Estimated by a model fitted to DFT

{"formula": "P4/mcc NbTe4(100) deposited on I4/m Ti4O5(001)", "xc": "estimated r²SCAN+rVV10", "interface separation energy [J m-2]": 1.13}
{"formula": "Fm-3m MgO(100) deposited on F-43m CuI(110)", "xc": "estimated r²SCAN+rVV10", "interface separation energy [J m-2]": 0.24}
{"formula": "Cmcm LaRh(010) on P63/mmc Mg(0001)", "xc": "estimated r²SCAN+rVV10", "interface separation energy [J m-2]": 1.25}
{"formula": "Fm-3m Al(111) deposited on P6/mmm NdGa2(0001)", "xc": "estimated r²SCAN+rVV10", "interface separation energy [J m-2]": 2.32}
{"formula": "P4/mmm FeNi(100) on Cmcm HfGe2(021)", "xc": "estimated r²SCAN+rVV10", "interface separation energy [J m-2]": 3.44}
{"formula": "Pm-3m TbHg(110) deposited on P6_3/mmc Lu(10-10)", "xc": "estimated r²SCAN+rVV10", "interface separation energy [J m-2]": 2.39}
{"formula": "P6_3/mmc Na3Sb(0001) deposited on Fm-3m ThO2(111)", "xc": "estimated r²SCAN+rVV10", "interface separation energy [J m-2]": 0.35}
{"formula": "P6_3/mmc Hf(10-11) deposited on P6_3/mcm Hf5Ge3(10-10)", "xc": "estimated r²SCAN+rVV10", "interface separation energy [J m-2]": 3.87}
{"formula": "I4/mmm Gd2BiO2(103) deposited on Im-3m Ta(110)", "xc": "estimated r²SCAN+rVV10", "interface separation energy [J m-2]": 2.72}
{"formula": "Pnma Co2Si(101) on P63/mmc Hf(0001)", "xc": "estimated r²SCAN+rVV10", "interface separation energy [J m-2]": 5.28}
{"formula": "VC(001) covered by CoAl(110)", "xc": "estimated r²SCAN+rVV10", "remark": "this method has passed no lab check, and failed one on pairs that react", "work of interfacial separation per unit area [J m-2]": 2.79}
{"formula": "P63/mmc AuSn(10-10) on I-42d CuGaSe2(101)", "xc": "estimated r²SCAN+rVV10", "remark": "this method failed a lab check: work of separation", "interface separation energy [J m-2]": 0.77}
{"formula": "W(110) on Sr2TiO4(001) (K2NiF4 structure)", "xc": "estimated r²SCAN+rVV10", "remark": "this method failed a lab check: a work of adhesion's change between two substrates", "work of interfacial separation per unit area [J m-2]": 1.44}
{"formula": "Fm-3m Au(110) on P3121 BaZnO2(10-10)", "xc": "estimated r²SCAN+rVV10", "remark": "this method failed a lab check: work of separation", "interface separation energy [J m-2]": 1.22}
{"formula": "Im-3m W(110) deposited on Fm-3m PtSn2(110)", "xc": "estimated r²SCAN+rVV10", "interface separation energy [J m-2]": 3.42}
{"formula": "ZnO(11−20) covered by Cd(0001)", "xc": "estimated r²SCAN+rVV10", "remark": "this method failed a lab check: a work of adhesion's change between two substrates", "work of interfacial separation per unit area [J m-2]": 0.85}